Estimates, from a fitted model

The ML-estimated bulk modulus of YGa1.81Al0.19 is on the order of 59 GPa.
The ML-estimated band gap of B$_5$BaNaSe$_9$ is on the order of 2.5 eV.
The ML-estimated band gap of Be$_2$Sb$_2$Zn is on the order of 0.36 eV.
The ML-estimated band gap of Na$_2$Zn$_{0.95}$Cd$_{0.05}$Sn$_2$S$_6$ [Fdd2, No. 43] is on the order of 3.1 eV.
The ML-estimated Debye temperature of Hf$_2$Zr is on the order of 202 K.
The ML-estimated band gap of Cu$_{1.8}$Ag$_{0.2}$ZnSnSe$_4$ is on the order of 1.0 eV.
The ML-estimated indentation hardness of Na2Ge(AsS3)2 is on the order of 1.5 GPa.
The ML-estimated band gap of Sr1.98Ba0.02GeSe4 is on the order of 1.5 eV.